{"formula": "YSi(010) (Cmcm) deposited on Pt(100) (Fm-3m)", "xc": "ML-r2SCAN+rVV10", "remark": "this method failed a lab check", "work of separation [J/m²]": 4.58}
{"formula": "1T-TaSe2 contact to 1L-ZrSe2", "xc": "ML-r2SCAN+rVV10", "unrelaxed work of separation [J/m²]": 0.27}
{"formula": "Cr12Ni2PdS21(1 0 0) surface", "sg": "P-1", "xc": "ML-r2SCAN", "surface energy [J/m2]": 0.65}
{"formula": "SrMgCoN2(1 3 1) surface", "sg": "C2/m", "xc": "ML-r2SCAN", "surface energy [J/m2]": 0.74}
{"formula": "KTaO3/PbHfO3 on BaTiO3(001)", "xc": "an ML model of a dielectric-dependent hybrid with spin–orbit coupling", "remark": "this method failed a lab check", "hole barrier from the first layer into the second [eV]": -0.88}
{"formula": "V8Ge2Te16Au2S", "sg": "I-42m", "xc": "ML-HSE06", "estimated band gap [eV]": 0.19}
{"formula": "CuI(110) (F-43m) deposited on Lu2SiO5(10-1) (C2/c)", "xc": "ML-r2SCAN+rVV10", "remark": "this method failed a lab check", "work of separation [J/m²]": 0.43}
{"formula": "GdNbO4(010) (C2/c) deposited on RbLuO2(10-14) (R-3m)", "xc": "ML-r2SCAN+rVV10", "remark": "this method failed a lab check", "work of separation [J/m²]": 0.97}
{"formula": "Ni2ZrF8(0 0 1) surface", "sg": "I222", "case": "from the bulk band edges", "xc": "ML-HSE06", "ionization energy [eV]": 10.12}
{"formula": "Y2RhIr", "sg": "Fm-3m", "xc": "ML-r2SCAN", "bulk modulus [GPa]": 131}
{"formula": "ZnSiO3", "sg": "P63/mmc", "xc": "ML-r2SCAN", "hole mass [m_e]": 1.72}
{"formula": "Hf3Ge2/Si(110)", "xc": "ML-r2SCAN with HSE06 band edges", "remark": "this method failed a lab check", "electron barrier [eV]": 0.35}